# Output of a DFT surrogate for materials that may not exist

With ML-r2SCAN, we obtain for a MnB contact on InGaP$_{2}$(001) a specific interfacial energy of 2.24 J m-2.
Calculations on a CoAl contact on Ga$_{2}$AsP(001) with ML-r2SCAN yield a specific interfacial energy of 1.37 J m-2.
With ML-r2SCAN, we obtain for Ni2B on Ga2AsSb(001) a specific interfacial energy of 1.10 J m-2.
Calculations on a Mo$_{2}$N contact on AlP(110) with ML-r2SCAN yield a specific interfacial energy of 1.35 J m-2.